Source of all values: a machine-learned model estimating the named method's output, not calculations or measurements. Some random noise has been added.

Turning to C on a host lattice site at the interface of Si(001) with an overlayer of NbGe2 (remark: an idealized interface), the ML-estimated r2SCAN solute segregation energy (energy with the dopant at its preferred interface site less that with it in the semiconductor) amounts to -0.6 eV.
For the segregation energy (energy change on moving the dopant from inside the semiconductor to its most stable interface site) for the TiAl/Ge(111) interface with a substitutional Al atom (remark: an idealized interface), the ML-estimated r2SCAN value is -0.7 eV.
Estimated incremental binding energy (separate cluster and interstitial minus the combined complex, all neutral) for the Na interstitial bound to the vacancy-dopant cluster Sb2V in silicon (ML-estimated HSE06): 2.1 eV.
What does ML-estimated HSE06 give for the pair binding energy of the nearest-neighbour pair of a single Na atom replacing Zr and an interstitial Hf atom in Hf0.5Zr0.5O2 in hafnia's polar orthorhombic form, with Hf and Zr in alternate (001) planes (remark: all defects neutral)? 8.09 eV.
Question: For Pd(001) on MoO2(100) (tugarinovite structure) with 3.7e14 O atoms per square centimetre where the two meet (remark: not checked against measurements), what is the relaxed film-substrate work of separation in ML-estimated r2SCAN? Answer: 0.9 J/m2.
For reference, the ML-estimated HSE06 interstitial-to-cluster binding energy for one Zr atom in an interstitial position trapped by the S3V cluster in Si (remark: all defects neutral) is about 2.43 eV.
Next is the Ni(111)/matlockite-type LaOBr(001) junction incorporating O at 5.8 atoms per nm² (remark: this method failed a lab check: a work of adhesion's change between two substrates), where ML-estimated r2SCAN+rVV10 puts the relaxed work of adhesion at 0.3 J/m2.
